{"formula": "orthorhombic La₅P₃Se₃", "sg": "Pmm2, #25", "case": "Ti on the La site, growth conditions giving the lowest defect formation energy", "xc": "ML-r2SCAN with HSE06 band edges", "remark": "further charges may be stable", "formation energy with Fermi level in mid gap [eV]": 1.46}
{"formula": "tetragonal HfTi₂Cu₇O₁₃ (hafnium titanium copper oxide)", "sg": "I4/mmm, #139", "case": "Mg on the Cu site", "xc": "an ML model of the study of a defect (r2SCAN, against HSE06's band edges)", "remark": "further charges may be stable", "defect's formation energy in mid-gap, under the growth that favours it [eV]": 0.74}
{"formula": "GeO2", "sg": "P-3m1", "case": "interstitial Ge, in the growth that favours it most", "xc": "ML-r2SCAN+rVV10 with HSE06 band edges", "remark": "further charges may be stable", "formation energy with Fermi level in mid gap [eV]": 1.69}
{"formula": "BaSr2As2", "sg": "P-3m1", "case": "Se on As's site, in the growth that favours it most", "xc": "ML-r2SCAN+rVV10 with HSE06 band edges", "remark": "further charges may be stable", "formation energy with Fermi level in mid gap [eV]": 0.15}
{"formula": "cubic Ca₂Al₁₃Si₂N₁₁O₉", "sg": "Ia3̄d, #230", "case": "Ca-on-Si antisite defect, growth conditions giving the lowest defect formation energy", "xc": "ML-r2SCAN with HSE06 band edges", "remark": "further charges may be stable", "formation energy with Fermi level in mid gap [eV]": 4.67}
{"formula": "CuBe2BS4", "sg": "Pnma", "case": "S on B's site, in the growth that favours it most", "xc": "ML-r2SCAN+rVV10 with HSE06 band edges", "remark": "further charges may be stable", "formation energy with Fermi level in mid gap [eV]": 3.31}
{"formula": "tetragonal Al₂SiO₅", "sg": "I4₁/amd, #141", "case": "F on the O site, growth conditions giving the lowest defect formation energy", "xc": "ML-r2SCAN with HSE06 band edges", "remark": "further charges may be stable", "formation energy with Fermi level in mid gap [eV]": 0.45}
{"formula": "triclinic RbSiAuSe₅S₄", "sg": "P1̄, #2", "case": "N at an interstitial site", "xc": "an ML model of the study of a defect (r2SCAN+rVV10, against HSE06's band edges)", "remark": "further charges may be stable", "defect's formation energy in mid-gap, under the growth that favours it [eV]": 2.69}
{"formula": "monoclinic Mn₉Cd₂Bi₉O₂₉ (manganese cadmium bismuth oxide)", "sg": "P2₁/c, #14", "case": "interstitial Bi, growth conditions giving the lowest defect formation energy", "xc": "ML-r2SCAN with HSE06 band edges", "remark": "further charges may be stable", "formation energy with Fermi level in mid gap [eV]": 4.03}
{"formula": "ScIn3Ga4P8", "sg": "P-4m2", "case": "Mg on Ga's site, in the growth that favours it most", "xc": "ML-r2SCAN with HSE06 band edges", "remark": "further charges may be stable", "formation energy with Fermi level in mid gap [eV]": 0.21}
{"formula": "Li3TaO4", "sg": "C2/c", "case": "Mg on Li's site, in the growth that favours it most", "xc": "ML-r2SCAN with HSE06 band edges", "remark": "further charges may be stable", "formation energy with Fermi level in mid gap [eV]": -1.11}
{"formula": "trigonal YCu₃I₆ (yttrium copper iodide)", "sg": "P3̄1m, #162", "case": "H at an interstitial site", "xc": "an ML model of the study of a defect (r2SCAN+rVV10, against HSE06's band edges)", "remark": "further charges may be stable", "defect's formation energy in mid-gap, under the growth that favours it [eV]": 1.36}
{"formula": "orthorhombic ZnInAlO₄ (zinc indium aluminum oxide)", "sg": "Cmcm, #63", "case": "Cl on the O site, growth conditions giving the lowest defect formation energy", "xc": "ML-r2SCAN with HSE06 band edges", "remark": "further charges may be stable", "formation energy with Fermi level in mid gap [eV]": 0.74}
{"formula": "orthorhombic Mg₄Se₃S", "sg": "Pmn2₁, #31", "case": "Sb on the Se site", "xc": "an ML model of the study of a defect (r2SCAN+rVV10, against HSE06's band edges)", "remark": "further charges may be stable", "defect's formation energy in mid-gap, under the growth that favours it [eV]": 1.61}
{"formula": "Sr9Ni7O21", "sg": "P1", "case": "Ni vacancy, in the growth that favours it most", "xc": "ML-r2SCAN with HSE06 band edges", "remark": "further charges may be stable", "formation energy with Fermi level in mid gap [eV]": 2.55}
{"formula": "tetragonal AgMg₂AlO₄ (silver magnesium aluminum oxide)", "sg": "I4̄2m, #121", "case": "Ti on the Al site", "xc": "an ML model of the study of a defect (r2SCAN+rVV10, against HSE06's band edges)", "remark": "further charges may be stable", "defect's formation energy in mid-gap, under the growth that favours it [eV]": 0.68}